Surrogate-model predictions

{"formula": "SiC", "sg": "F-43m, no. 216", "case": "P(i) migration, 3C, singly positive", "xc": "ML-r²SCAN", "migration barrier [eV]": 1.94}